Values estimated by a neural network for materials that may not exist (not calculations).

P4/nmm LaOBr(001)/P-3m1 La2O3(0001) junction by ML-r²SCAN+rVV10 with HSE06 band edges => conduction offset (film less substrate) -1.70 eV